Machine-learning estimates, not calculations

IGZO (P2/m, no. 10), F–Sc complex (F_O–Sc_Ga), ordered alloy phase / ML-predicted HSE06 / binding energy (positive if they attract) (F_O(+1) + Sc_Ga(0) → F_O–Sc_Ga(+1)) 0.14 eV
ordered Si₀.₅Ge₀.₅ (F4̄3m, no. 216), interstitial Ag (Agᵢ) diffusion, ordered zinc-blende, neutral / ML-r2SCAN / migration barrier 0.48 eV
ordered Hf₀.₅Zr₀.₅O₂ (Pc, no. 7), Na–Ta complex (Na_Hf–Ta_Hf), ordered alloy phase / surrogate HSE06 / binding energy (positive if they attract) (Fermi level at the host's own trapped hole's level) 0.08 eV
monoclinic ZrO2 (P21/c), Fe on Zr's site next to interstitial N / ML-estimated HSE06 / binding energy (positive if they attract) (Fermi level at the conduction band's bottom) -0.56 eV
3C-silicon carbide (F4̄3m, no. 216), Be–Co complex (Beᵢ–Coᵢ) / ML-HSE06 / binding energy (positive if they attract) (Be_i(+2) + Co_i(+1) → Be_i–Co_i(+3)) -0.78 eV
zinc-blende boron nitride, Sn–Be complex (Sn_B–Beᵢ) / ML-predicted HSE06 / binding energy (positive if they attract) (between neutral defects) 1.67 eV
hexagonal germanium dioxide, Be–Te complex (Be_Ge–Te_O) / surrogate HSE06 / binding energy (positive if they attract) (Fermi level at mid-gap) 3.33 eV
GaP (F-43m), N migration by the interstitial mechanism, zinc-blende, charge +2 / ML-estimated r2SCAN / migration barrier 1.55 eV
2H-molybdenum disulfide, Cl–Be complex (Cl_S–Beᵢ) / ML-HSE06 (remark: shallow levels aren't counted) / transition level above valence band (+2/+1) 0.42 eV
wurtzite aluminum nitride (P6₃mc, no. 186), Fe–S complex (Fe_Al–S_N) / ML-HSE06 (remark: shallow levels aren't counted) / transition level below conduction band (0/-1) 0.03 eV
MgO (Fm-3m), Sn on Mg's site next to interstitial Co / ML-predicted HSE06 / binding energy (positive if they attract) (Sn_Mg(+2) + Co_i(+3) → Sn_Mg–Co_i(+5)) -2.47 eV
beta-Ga2O3 (C2/m), In on Ga's site next to Na on Ga's site / estimated HSE06 / binding energy (positive if they attract) (between neutral defects) 0.06 eV
diamond cubic Si (Fd-3m), Na on Si's site next to Te on Si's site / ML-predicted HSE06 / binding energy (positive if they attract) (Fermi level at mid-gap) 1.84 eV
anatase TiO2 (I41/amd), P on Ti's site next to Sr on Ti's site / ML-estimated HSE06 (remark: shallow levels aren't counted) / transition level above valence band (+1/-1) 1.43 eV
diamond-cubic germanium, C–Na complex (Cᵢ–Naᵢ) / surrogate HSE06 / binding energy (positive if they attract) (between neutral defects) 0.93 eV
zinc-blende indium phosphide (F4̄3m, no. 216), Mg–C complex (Mg_In–Cᵢ) / surrogate HSE06 / binding energy (positive if they attract) (Mg_In(-1) + C_i(+1) → Mg_In–C_i(0)) 0.82 eV
cubic yttrium oxide, Fe–Ni complex (Feᵢ–Niᵢ) / surrogate HSE06 / binding energy (positive if they attract) (between neutral defects) 0.35 eV
2H-tungsten diselenide (P6₃/mmc, no. 194), Cl–Sr complex (Cl_Se–Sr_W) / ML-HSE06 / binding energy (positive if they attract) (Fermi level at mid-gap) 1.7 eV
hexagonal La2O3 (P-3m1), In on La's site next to Zr on La's site / ML-estimated HSE06 (remark: shallow levels aren't counted) / transition level above valence band (+1/-1) 4.56 eV
corundum (alumina), Mo–Sn complex (Mo_Al–Sn_Al) / surrogate HSE06 (remark: shallow levels aren't counted) / transition level above valence band (-2/-3) 7.8 eV
baddeleyite-type hafnium oxide, Br–K complex (Br_O–K_Hf) / ML-estimated HSE06 / binding energy (positive if they attract) (Br_O(+1) + K_Hf(+1) → Br_O–K_Hf(+2)) 1.61 eV
α-quartz SiO2 (P3221), As on O's site next to Y on Si's site / ML-predicted HSE06 / binding energy (positive if they attract) (As_O(+1) + Y_Si(0) → As_O–Y_Si(+1)) 3.71 eV
zinc-blende gallium arsenide, Li–Na complex (Li_Ga–Na_Ga) / ML-estimated HSE06 (remark: shallow levels aren't counted) / transition level above valence band (-1/-2) 0.46 eV
silicon nitride (P6₃/m, no. 176), interstitial Zn (Znᵢ) diffusion, β-phase, +2 charge state / surrogate HSE06 / migration barrier 0.09 eV
carbon (Fd3̄m, no. 227), Au–P complex (Au_C–P_C) / ML-predicted HSE06 / binding energy (positive if they attract) (between neutral defects) 4.95 eV
cadmium telluride (F4̄3m, no. 216), interstitial P (Pᵢ) diffusion, zinc-blende, +1 charge state / estimated r2SCAN / migration barrier 0.58 eV
ceria (CeO₂) (Fm3̄m, no. 225), Ti–Be complex (Ti_Ce–Beᵢ) / estimated HSE06 (remark: shallow levels aren't counted) / transition level above valence band (+2/+1) 2.82 eV
wurtzite zinc oxide, Al–Fe complex (Al_Zn–Feᵢ) / ML-estimated HSE06 / binding energy (positive if they attract) (Al_Zn(+1) + Fe_i(+1) → Al_Zn–Fe_i(+2)) -0.64 eV
c-boron arsenide, Ca–Na complex (Ca_B–Naᵢ) / surrogate HSE06 / binding energy (positive if they attract) (Ca_B(0) + Na_i(+1) → Ca_B–Na_i(+1)) 0.6 eV
zinc-blende aluminum arsenide (F4̄3m, no. 216), Si–Li complex (Si_Al–Liᵢ) / estimated HSE06 / binding energy (positive if they attract) (Fermi level at mid-gap) -0.42 eV
HfSiO4 (I41/amd), Ag on Hf's site next to Sc on Hf's site / ML-predicted HSE06 / binding energy (positive if they attract) (Ag_Hf(-1) + Sc_Hf(-1) → Ag_Hf–Sc_Hf(-2)) -0.09 eV